According to ML-r2SCAN+rVV10, the TiAl(101)/Li<sub>2</sub>O(111) interface (remark: this method failed a lab check) has a work of separation of 0.53 J/m².